Machine-learning estimates, not calculations

| Formula | Functional | Remark | Ideal work of separation [J/m2] |
|---|---|---|---|
| Pnnm FeAs2(101) on Pm-3m CsCl(100) | surrogate r2SCAN+rVV10 | - | 0.49 |
| Tl(0001) on TiSi2(010) (C49 structure) | surrogate r2SCAN+rVV10 | this method has passed no lab check, and failed one on pairs that react | 1.32 |
| NiAl (110) on top of RhTe (10-10) | surrogate r2SCAN+rVV10 | - | 1.91 |
| MoP (10-10) on top of Nb2AlC (0001) | surrogate r2SCAN+rVV10 | - | 4.71 |
| YCuS2 (100) on top of K2MgH4 (001) | surrogate r2SCAN+rVV10 | - | 0.35 |
| I4122 CdAs2(100) on Cmcm BaZnOS(011) | surrogate r2SCAN+rVV10 | - | 0.74 |
| Ni3Si (110) on top of Ca (111) | surrogate r2SCAN+rVV10 | - | 3.15 |
| Ti3O (0001) on top of Yb (100) | surrogate r2SCAN+rVV10 | - | 2.36 |
| YH2 (111) on top of CoF2 (110) | surrogate r2SCAN+rVV10 | this method failed a lab check: work of separation | 1.27 |
| TaC (100) on top of NbRh3 (100) | surrogate r2SCAN+rVV10 | - | 3.33 |
| WB2 (0001) on top of BiI3 (0001) | surrogate r2SCAN+rVV10 | this method failed a lab check: work of separation | 0.98 |
| NbTe2 (20-1) on top of AlGaN2 (100) [wurtzite (11-20)] | surrogate r2SCAN+rVV10 | this method failed a lab check: work of separation | 0.39 |
| Ti2C (100) on top of Ge (100) | surrogate r2SCAN+rVV10 | this method failed a lab check: work of separation | 2.67 |
| Nd (0001) on top of Ga2Se3 (010) | surrogate r2SCAN+rVV10 | this method failed a lab check: work of separation | 2.02 |
| Pca21 HfO2(110) on P42/nmc ZrO2(100) | surrogate r2SCAN+rVV10 | - | 3.51 |
| LaAsTe (001) on top of BiCuS2 (001) | surrogate r2SCAN+rVV10 | - | 0.68 |
| NaH (100) on top of Cu2SiSe3 (010) | surrogate r2SCAN+rVV10 | - | 0.38 |
| I41/amd WB(112) on Fm-3m GeTe(100) | surrogate r2SCAN+rVV10 | this method failed a lab check: work of separation | 1.69 |
| K2O (111) on top of hexagonal CdSe (11-20) | surrogate r2SCAN+rVV10 | - | 0.26 |
| WC (10-10) on top of Cu2CdSnTe4 (103) | surrogate r2SCAN+rVV10 | this method failed a lab check: work of separation | 1.23 |
| PdCoO2 (0001) on top of InF3 (11-20) | surrogate r2SCAN+rVV10 | this method failed a lab check: work of separation | 1.74 |
| AlN (10-10) on top of SrCaGe (101) | surrogate r2SCAN+rVV10 | - | 1.87 |
| P63/mmc InSe(0001) on I222 Ag2BaSnSe4(010) | surrogate r2SCAN+rVV10 | - | 0.22 |
| Pnnm In4Se3(010) on Imma BaPbO3(001) | surrogate r2SCAN+rVV10 | - | 0.8 |